Estimated by a model fitted to DFT

| Formula | Space group | System | Functional | Remark | Result |
|---|---|---|---|---|---|
| monoclinic HfO2 | - | In on Hf's site next to interstitial N | surrogate HSE06 | shallow levels aren't counted | transition level above valence band (0/-2) 2.89 eV |
| 4H-SiC | P63mc | Sc-on-C substitution directly beside a single Pt atom replacing C | surrogate HSE06 | shallow levels aren't counted | +3/+2 transition level relative to the CBM (downward) 2.7 eV |
| BeO | P63mc | I_O + V_O complex in charge state +1, wurtzite | ML-r2SCAN | - | hopping barrier for long-range diffusion 4.86 eV |
| diamond (C) | - | complex of Ga occupying one C site and the C monovacancy at nearest-neighbour separation | ML-HSE06 | - | fixed-charge binding energy for Ga_C(0) + v_C(0) → Ga_C–v_C(0) 7.66 eV |
| wurtzite AlN | - | C on Al's site next to K on Al's site | ML-estimated HSE06 | - | energy released by the reaction C_Al(+1) + K_Al(-1) → C_Al–K_Al(0) 2.05 eV |
| crystalline InGaZnO4, with Ga and Zn ordered in rows | - | complex of substitutional In on the Ga sublattice and an extra, interstitial K atom | ML-predicted HSE06 | - | binding energy evaluated at mid-gap -0.01 eV |
| tetragonal GeO2 | - | nearest-neighbour pair of a vacant O site and K occupying one Ge site | surrogate HSE06 | shallow levels aren't counted | +1/0 level below the conduction band minimum 2.77 eV |
| β-Ga2O3 | - | Mo on the Ga sublattice and the V_O defect on neighbouring sites | estimated HSE06 | - | binding energy, neutral complex from neutral partners 0.4 eV |